Estimates for ideal, clean interfaces

With ML-r²SCAN+rVV10, we obtain for orthorhombic Ga(100) on hexagonal Zr2InN(0001) a W_sep of 3.55 J/m^2.
With ML-r²SCAN+rVV10, we obtain for Fm-3m Ca(110) on P63/mmc Co(10-11) a W_sep of 2.65 J/m^2.
With ML-r²SCAN+rVV10, we obtain for the scheelite-structured HfGeO4(112)–Al(111) interface (remark: this method failed a lab check: a work of adhesion's change between two substrates) a W_sep of 2.03 J/m^2.
Calculations on Cmcm TaB(111) on Cmcm YGe(111) with ML-r²SCAN+rVV10 yield a W_sep of 3.37 J/m^2.
Calculations on cubic Pd(100) on orthorhombic ScGe(111) with ML-r²SCAN+rVV10 yield a W_sep of 3.86 J/m^2.
With ML-r²SCAN+rVV10, we obtain for cubic HfPdSn(110) on hexagonal BeO(11-20) a W_sep of 0.92 J/m^2.
Calculations on cubic ScN(100) on cubic InSb(100) with ML-r²SCAN+rVV10 yield a W_sep of 0.79 J/m^2.
With ML-r²SCAN+rVV10, we obtain for trigonal Ti2O(0001) on cubic PbS(100) (remark: this method failed a lab check: work of separation) a W_sep of 3.2 J/m^2.
Calculations on Cmcm TiSi2(010) on R-3m BaTiF6(01-12) with ML-r²SCAN+rVV10 (remark: this method failed a lab check: work of separation) yield a W_sep of 1.04 J/m^2.
Calculations on orthorhombic CaAg(010) on orthorhombic AgCu2PS4(010) with ML-r²SCAN+rVV10 (remark: this method failed a lab check: work of separation) yield a W_sep of 1.73 J/m^2.
Calculations on orthorhombic Ru4Si3(001) on orthorhombic NiGe(101) with ML-r²SCAN+rVV10 yield a W_sep of 3.42 J/m^2.
Calculations on the β-YF3-structured YF3(111)–K(110) interface with ML-r²SCAN+rVV10 (remark: this method failed a lab check: a work of adhesion's change between two substrates) yield a W_sep of 0.51 J/m^2.
With ML-r²SCAN+rVV10, we obtain for cubic Yb(110) on hexagonal CdSe(11-20) (remark: this method failed a lab check: work of separation) a W_sep of 1.72 J/m^2.
With ML-r²SCAN+rVV10, we obtain for cubic ScAuSn(110) on monoclinic BiO2(11-1) a W_sep of 3.19 J/m^2.
Calculations on cubic Au(110) on cubic ZrIr3(100) with ML-r²SCAN+rVV10 yield a W_sep of 3.83 J/m^2.
Calculations on Pm-3m FeCo(110) on Pm-3m ErMg(110) with ML-r²SCAN+rVV10 yield a W_sep of 3.3 J/m^2.